{"formula": "Ta7Si5As6Se", "sg": "P-4m2", "xc": "ML-r2SCAN meta-GGA", "enthalpy of formation [eV per atom]": -0.52}
{"formula": "Hg6Zn2ZrTi7O24", "sg": "R3", "xc": "ML-r2SCANh", "electronic contribution to the dielectric constant": 5.80}
{"formula": "MgFe6Ga6", "sg": "Immm", "xc": "ML-r2SCAN meta-GGA", "direction-averaged coefficient of linear thermal expansion (CLTE) at 300 K [10⁻⁶/K]": 13.5}
{"formula": "TaPd3 contact on BeTe (001)", "xc": "ML-r2SCAN with HSE06 band edges", "remark": "this method failed a lab check", "Schottky barrier Φn [eV]": 1.99}
{"formula": "wurtz-stannite Cu2MgSiS4", "case": "Zn_i", "xc": "an ML model of the study of a defect (r2SCAN, against HSE06's band edges)", "remark": "further charges may be stable", "defect formation energy (DFE) with EF at the center of the band gap, under defect-favoring growth conditions [eV]": 3.71}
{"formula": "Ca2H12CN5Cl5", "sg": "C2/m", "xc": "ML-HSE06 hybrid DFT", "electronic contribution to the dielectric constant": 2.51}
{"formula": "HgWSPSe2", "sg": "P3m1", "xc": "ML-DD-RSH-CAM with spin-orbit coupling", "predicted bandgap energy [eV]": 1.08}
{"formula": "CuNb(PO4)2", "sg": "P21/m", "xc": "ML-r2SCAN meta-GGA", "predicted bandgap energy [eV]": 0.46}
{"formula": "SrTaF7", "sg": "P21/m", "case": "Ti_Ta", "xc": "ML-HSE06 hybrid DFT", "remark": "further charges may be stable", "transition level ε(0/-) measured from the VBM [eV]": 1.98}
{"formula": "In0.5625Ga0.4375As/In0.5Al0.5As0.875Sb0.125 on InAs(001)", "xc": "ML-HSE06+SOC", "remark": "this method failed a lab check", "CBO (In0.5Al0.5As0.875Sb0.125 relative to In0.5625Ga0.4375As) [eV]": 0.54}
{"formula": "amorphous Sn–Ga–Mg–Ta–O (17.4 at.% Sn, 9.8 at.% Ga, 9.1 at.% Mg, 1.5 at.% Ta and 62.3 at.% O)", "xc": "ML-r2SCAN meta-GGA", "remark": "a learned potential made the glass", "ε(0)": 13.4}
{"formula": "Ni2Ge contact on Si (111), with interfacial N", "xc": "ML-r2SCAN meta-GGA", "interfacial energy per unit area (γ_int) [J/m2]": -0.13}